Output of a DFT surrogate for materials that may not exist:

Formula, Symmetry, Case, Functional, Remark, Result
Mo2O2BrCl5, Cm, -, ML-r2SCAN+U, -, formation energy from the elements -1.23 eV per atom
LiCl(001) (rock salt type)/Tl(0001) interface, -, -, ML-r2SCAN+rVV10, this method failed a lab check, work of interfacial separation per unit area 0.25 J/m²
Fr3TlAgBiBr3Cl6, C2, -, ML-r2SCAN+rVV10, -, average electron effective mass 0.96 m_0
La2CaHfO6, P2_1/c, -, ML-r2SCAN+U and HSE06, -, ε_inf 4.01
Ti3NbSi4Sb2, Amm2, (010) surface, ML-r²SCAN, -, E_ads of OH (r2SCAN) -0.85 eV
Mg5Cu7Ni14Ir2, I4mm, -, ML-r²SCAN, -, formation energy from the elements -0.05 eV per atom
amorphous Hf34Ag15Se35Te16, -, -, ML-r²SCAN, a learned potential made the glass, static dielectric constant 20.8
ZrN(100)–monolayer SnO interface, -, -, ML-r2SCAN+rVV10, -, rigid work of separation 0.93 J/m²
glassy La25.1Ti9.5Al3.4O61.9, -, -, ML-r2SCAN+rVV10, a learned potential made the glass, energy of formation ΔEf -3.63 eV per atom
Ra7BeSiBi2O15, Cm, -, ML-r²SCAN, -, average electron effective mass 0.68 m_0
La2Gd2Cu2TiO10, P21/c, -, ML-r2SCAN+U, -, estimated band gap 1.53 eV
glassy SbTe (atomic ratio Sb:Te = 32:68), -, -, ML-r2SCAN+D3, a learned potential made the glass, per-atom formation energy 0.01 eV per atom